amorphous C77H23 at 1.867 g/cm³ by ML-r²SCAN+rVV10 (remark: a learned potential made the glass) => E_form 0.33 eV atom⁻¹
amorphous Zr54S41Se5 by ML-r²SCAN+rVV10 (remark: a learned potential made the glass) => E_form -1.39 eV atom⁻¹
amorphous Mo0.87P0.13 by ML-r²SCAN (remark: a learned potential made the glass) => E_form 0.11 eV atom⁻¹
amorphous Fe0.52Co0.3Ti0.1Te0.08 by ML-r²SCAN (remark: a learned potential made the glass) => E_form 0.02 eV atom⁻¹
amorphous Zn0.28Sn0.26Ba0.23In0.23O1.38 by ML-r²SCAN+rVV10 (remark: a learned potential made the glass) => E_form -1.97 eV atom⁻¹
amorphous Fe0.63W0.14B0.23 by ML-r²SCAN (remark: a learned potential made the glass) => E_form 0.09 eV atom⁻¹
amorphous Ta80Co16Pb4 oxide by ML-r²SCAN+rVV10 (remark: a learned potential made the glass) => E_form -2.88 eV atom⁻¹
amorphous Ni67H21Co12 at 1.921 g/cm³ by ML-r²SCAN+rVV10 (remark: a learned potential made the glass) => E_form 0.17 eV atom⁻¹
amorphous Hf87Mo9Nb4 oxide by ML-r²SCAN+rVV10 (remark: a learned potential made the glass) => E_form -3.54 eV atom⁻¹
amorphous silicon strontium aluminum oxynitride (Sr/(Si+Sr+Al) = 0.19, Al/(Si+Sr+Al) = 0.11, N/(N+O) = 0.4) by ML-r²SCAN+rVV10 (remark: a learned potential made the glass) => E_form -2.28 eV atom⁻¹
amorphous W0.57Al0.08Si0.35 by ML-r²SCAN (remark: a learned potential made the glass) => E_form 0.11 eV atom⁻¹
amorphous Si0.56Zr0.29Sn0.15O2 by ML-r²SCAN+rVV10 (remark: a learned potential made the glass) => E_form -2.94 eV atom⁻¹
amorphous Ga41Sr26W18Co15 oxide by ML-r²SCAN+rVV10 (remark: a learned potential made the glass) => E_form -2.36 eV atom⁻¹
amorphous Na0.35Si0.24P0.21W0.2O1.78 by ML-r²SCAN+rVV10 (remark: a learned potential made the glass) => E_form -2.51 eV atom⁻¹
amorphous Ge43S30Si27 by ML-r²SCAN+rVV10 (remark: a learned potential made the glass) => E_form -0.10 eV atom⁻¹
amorphous W0.56Y0.39Ti0.05O2.37 by ML-r²SCAN+rVV10 (remark: a learned potential made the glass) => E_form -2.85 eV atom⁻¹
amorphous Ta0.65Ga0.31Bi0.04O2.15 by ML-r²SCAN+rVV10 (remark: a learned potential made the glass) => E_form -2.71 eV atom⁻¹
amorphous Sn0.07Ge0.16Si0.04Te0.73 by ML-r²SCAN+rVV10 (remark: a learned potential made the glass) => E_form 0.04 eV atom⁻¹
amorphous C-Si (35 at.% Si, balance C, 2.484 g/cc) by ML-r²SCAN+rVV10 (remark: a learned potential made the glass) => E_form 0.48 eV atom⁻¹
amorphous Ge15Si6Te70Se9 by ML-r²SCAN+rVV10 (remark: a learned potential made the glass) => E_form 0.03 eV atom⁻¹
amorphous silicon hafnium oxynitride (Hf/(Si+Hf) = 0.23, N/(N+O) = 0.47) by ML-r²SCAN+rVV10 (remark: a learned potential made the glass) => E_form -2.14 eV atom⁻¹
amorphous magnesium aluminum oxynitride (Al/(Mg+Al) = 0.06, N/(N+O) = 0.8) by ML-r²SCAN+rVV10 (remark: a learned potential made the glass) => E_form -1.17 eV atom⁻¹
amorphous W0.33Mo0.29B0.38 by ML-r²SCAN (remark: a learned potential made the glass) => E_form 0.01 eV atom⁻¹
amorphous Bi0.81Nb0.1Ti0.09O1.64 by ML-r²SCAN+rVV10 (remark: a learned potential made the glass) => E_form -1.71 eV atom⁻¹
amorphous In50Si30Sn13W7 oxide by ML-r²SCAN+rVV10 (remark: a learned potential made the glass) => E_form -2.18 eV atom⁻¹
amorphous Ni0.66Zr0.11Bi0.09Si0.14 by ML-r²SCAN (remark: a learned potential made the glass) => E_form -0.26 eV atom⁻¹
amorphous Ge8P4Se83Te5 by ML-r²SCAN+rVV10 (remark: a learned potential made the glass) => E_form 0.02 eV atom⁻¹
amorphous Ge0.35Sb0.2Te0.32S0.13 by ML-r²SCAN+rVV10 (remark: a learned potential made the glass) => E_form 0.02 eV atom⁻¹
amorphous Ni38Au29Ti33 by ML-r²SCAN (remark: a learned potential made the glass) => E_form -0.30 eV atom⁻¹
amorphous Na0.41Hf0.31Zr0.28O1.39 by ML-r²SCAN+rVV10 (remark: a learned potential made the glass) => E_form -3.25 eV atom⁻¹
amorphous Al0.75Ta0.17La0.03B0.05 by ML-r²SCAN (remark: a learned potential made the glass) => E_form -0.02 eV atom⁻¹
amorphous hafnium silicon oxynitride (Si/(Hf+Si) = 0.3, N/(N+O) = 0.52) by ML-r²SCAN+rVV10 (remark: a learned potential made the glass) => E_form -2.43 eV atom⁻¹